Neural-network predictions for known or invented materials (not first-principles results).

When the Ta3Ru/amorphous Al2O3 interface, with 2 interfacial O atoms per nm² is calculated with ML-DFT (r2SCAN) (remark: a learned potential made the glass), the work of adhesion Wad for rigid separation is 2.72 J/m2.
When the MgHf/amorphous HfO2 interface is calculated with ML-DFT (r2SCAN) (remark: a learned potential made the glass), the work of adhesion Wad for rigid separation is 2.29 J/m2.
We ran ML-DFT (r2SCAN) on the CaIr/amorphous HfSiO4 interface (remark: a learned potential made the glass) and found that its work of adhesion Wad for rigid separation is 2.05 J/m2.
We ran ML-DFT (r2SCAN) on the largely disordered La3Mg/amorphous HfO2 interface, with 7 interfacial O atoms per nm² (remark: a learned potential made the glass) and found that its work of adhesion Wad for rigid separation is 3.43 J/m2.
When the largely disordered RuZr/amorphous Al2O3 interface, with 7 interfacial O atoms per nm² is calculated with ML-DFT (r2SCAN) (remark: a learned potential made the glass), the work of adhesion Wad for rigid separation is 3.11 J/m2.
When MoZr on amorphous ZrO2 is calculated with ML-DFT (r2SCAN) (remark: a learned potential made the glass), the work of adhesion Wad for rigid separation is 3.73 J/m2.
When the Hf3Sr/amorphous ZrO2 interface is calculated with ML-DFT (r2SCAN) (remark: a learned potential made the glass), the work of adhesion Wad for rigid separation is 3.21 J/m2.
We ran ML-DFT (r2SCAN) on the V3Cr/amorphous HfO2 interface, with 7 interfacial O atoms per nm² (remark: a learned potential made the glass) and found that its work of adhesion Wad for rigid separation is 3.29 J/m2.
We ran ML-DFT (r2SCAN) on the ZrBa/amorphous ZrO2 interface (remark: a learned potential made the glass) and found that its work of adhesion Wad for rigid separation is 2.83 J/m2.
When the Fe3Zn/amorphous ZrO2 interface is calculated with ML-DFT (r2SCAN) (remark: a learned potential made the glass), the work of adhesion Wad for rigid separation is 1.41 J/m2.
We ran ML-DFT (r2SCAN) on the PtTi/amorphous HfSiO4 interface, with 2 interfacial O atoms per nm² (remark: a learned potential made the glass) and found that its work of adhesion Wad for rigid separation is 2.26 J/m2.
When the crystalline W3HfC4/amorphous ZrO2 interface, with 4.5 interfacial O atoms per nm² is calculated with ML-DFT (r2SCAN) (remark: a learned potential made the glass), the work of adhesion Wad for rigid separation is 3.46 J/m2.
We ran ML-DFT (r2SCAN) on the TaMo/amorphous HfO2 interface (remark: a learned potential made the glass) and found that its work of adhesion Wad for rigid separation is 3.02 J/m2.
When the Sb3Nb/amorphous Al2O3 interface, with 4.5 interfacial O atoms per nm² is calculated with ML-DFT (r2SCAN) (remark: a learned potential made the glass), the work of adhesion Wad for rigid separation is 1.70 J/m2.
We ran ML-DFT (r2SCAN) on the crystalline Ti3HfC4/amorphous HfO2 interface, with 2 interfacial O atoms per nm² (remark: a learned potential made the glass) and found that its work of adhesion Wad for rigid separation is 3.99 J/m2.
We ran ML-DFT (r2SCAN) on the largely disordered Zr3Ir/amorphous Al2O3 interface, with 2 interfacial O atoms per nm² (remark: a learned potential made the glass) and found that its work of adhesion Wad for rigid separation is 3.60 J/m2.